Q: What does ML-HSE06, of the electrons alone, at long wavelengths give for Ag2InBSe4 (I-4)?
A: The index of refraction (n) is 2.70.

Task: estimate the ML-DFT-r2SCAN result for orthorhombic Li<sub>2</sub>ZnSnSe<sub>2</sub>S<sub>2</sub> (Fmm2) (temperature: 300 K).
Answer: lattice thermal conductivity along the c axis 7.1 W/(m K)